Approximate values from a learned model (not first-principles results):

## AlAsP (12.5% P)/InP, strained to AlAs (001)
ML-HSE06+SOC results
remark: this method failed a lab check
CBO (InP relative to AlAs0.875P0.125): -0.3 eV

## ZnBeSi2P4 (space group I-4, no. 82), Tm-on-Zn substitution
ML-r2SCAN with HSE06 band edges results
remark: further charges may be stable; 4f levels left out
trap level Et − Ev (+1/0): 1.8 eV

## Y2RhIr3P4 (space group P-4m2)
ML-r²SCAN results
ρ(300 K): 51 μΩ cm

## tetragonal TiAl3(101)/hexagonal TiSe(10-10) interface
ML-r2SCAN+rVV10 results
remark: this method failed a lab check
work of separation: 2.0 J/m^2

## Pd(Ca) alloy at 650 K
ML-r²SCAN results
Gibbs free energy of grain boundary segregation: -0.5 eV

## TcRhPt6 (space group P4/mmm)
ML-r²SCAN results
enthalpy of formation: -0.1 eV atom⁻¹

## Sn2PbBaSe4 (space group P2/m, no. 10)
ML-r2SCAN+rVV10 results
hole effective mass: 0.18 m0

## MoFe2P12 (space group Pbcn), interstitial H, in the growth that favours it most
ML-r2SCAN with HSE06 band edges results
remark: further charges may be stable
formation energy for EF in the middle of the band gap: 1.3 eV

## a-ZrO2 with an As3Zr metal gate, interfacial oxygen 2 nm⁻²
ML-r²SCAN results
remark: a learned potential made the glass
unrelaxed W_sep: 2.7 J/m^2

## a-HfSiO4 with a largely disordered Tc3Pb metal gate
ML-r²SCAN results
remark: a learned potential made the glass; this method failed a lab check
eWF: 4.5 eV

## Ca6PN (space group C2/m, no. 12)
ML-r²SCAN results
bulk modulus B: 28 GPa

## amorphous Y73Sr23Si4 oxide
ML-r²SCAN results
remark: a learned potential made the glass
ΔE_form: -3.4 eV atom⁻¹

## La2MgN2 (space group I4/mmm)
ML-r²SCAN results
intraband plasma frequency: 3.5 eV

## Na2ZnSe2 (space group Ibam), Al on Zn's site
ML-HSE06 results
remark: further charges may be stable
trap level Et − Ev (+1/0): 2.7 eV

## Zn0.8125Cd0.1875S0.0625Se0.9375/AlGaAs (31.25% Al), strained to GaSb (001)
ML-HSE06+SOC results
remark: this method failed a lab check
CBO (Al0.3125Ga0.6875As relative to Zn0.8125Cd0.1875S0.0625Se0.9375): 0.0 eV

## schafarzikite-type MgSb2O4
ML-r²SCAN results
static dielectric constant ε0: 9